## Sc2Se3O12 (R-3c), neutral scandium vacancy, Sc-rich chemical potentials
ML-r²SCAN results
change of net moment: 1.38 μB

## VNa3O4 (Imma), neutral vanadium vacancy, V-rich chemical potentials
ML-r²SCAN+U results
change of net moment: 0.99 μB

## NbY3O7 (Cmcm), neutral yttrium vacancy, Y-rich chemical potentials
ML-r²SCAN results
change of net moment: 1.06 μB

## AlAuTi (P6_3/mmc), neutral titanium vacancy, Ti-rich chemical potentials
ML-r²SCAN results
change of net moment: 1.52 μB

## In2Ca3As4 (Pnnm), neutral arsenic vacancy, As-rich chemical potentials
ML-r²SCAN+rVV10 results
change of net moment: 1.00 μB

## CoTa2O6 (P42/mnm), neutral O vacancy, O-rich
ML-r²SCAN+U results
change of net moment: 0.01 μB

## Ca3BeTe4 (I-42m), neutral Ca vacancy, Ca-rich
ML-r²SCAN+rVV10 results
change of net moment: 0.43 μB

## B3Al (Pmmn), neutral boron vacancy, B-rich chemical potentials
ML-r²SCAN results
change of net moment: 0.35 μB

## Ga2Sr3Te6 (I4/mmm), neutral tellurium vacancy, Te-rich chemical potentials
ML-r²SCAN results
change of net moment: 0.00 μB

## Si5As6O25 (P-1), neutral O vacancy, O-rich
ML-r²SCAN results
change of net moment: -0.01 μB

## Rh2MnCoO8 (P2/c), neutral oxygen vacancy, O-rich chemical potentials
ML-r²SCAN results
change of net moment: 0.15 μB

## AlZnPt2Sr (I-4m2), neutral aluminum vacancy, Al-rich chemical potentials
ML-r²SCAN results
change of net moment: 0.00 μB